A neutral oxygen vacancy (V(O)) in ThInO [P4/nmm, no. 129] was studied in ML-r2SCAN meta-GGA, where its net moment change per monovacancy (ΔM_vac) equals 0.001 μB.
Within ML-r2SCAN meta-GGA, a neutral oxygen vacancy (V(O)) in GeIr2O7 [P-421m, no. 113] is found to have a net moment change per monovacancy (ΔM_vac) of 0.028 μB.
Within ML-r2SCAN meta-GGA, a neutral oxygen vacancy (V(O)) in RhCrO3 [Pnma, no. 62] is found to have a net moment change per monovacancy (ΔM_vac) of 0.005 μB.
A neutral silver vacancy (V(Ag)) in BeAg2GeS4 [I-4, no. 82] was studied in ML-r2SCAN meta-GGA, where its net moment change per monovacancy (ΔM_vac) equals -0.002 μB.
Within ML-r2SCAN meta-GGA, a neutral iron vacancy (V(Fe)) in Al2GaFe [P42/mnm, no. 136] is found to have a net moment change per monovacancy (ΔM_vac) of 0.002 μB.
Within ML-r2SCAN meta-GGA, a neutral Zn vacancy in ZrAu6Zn2 [P42/mnm] is found to have a net moment change per monovacancy (ΔM_vac) of -0.001 μB.
A neutral nitrogen vacancy (V(N)) in TiCa2ON2 [Cmc21, no. 36] was studied in ML-r2SCAN meta-GGA, where its net moment change per monovacancy (ΔM_vac) equals 0.973 μB.
A neutral yttrium vacancy (V(Y)) in Ni4HfY3 [P4/mmm, no. 123] was studied in ML-r2SCAN meta-GGA, where its net moment change per monovacancy (ΔM_vac) equals 0.002 μB.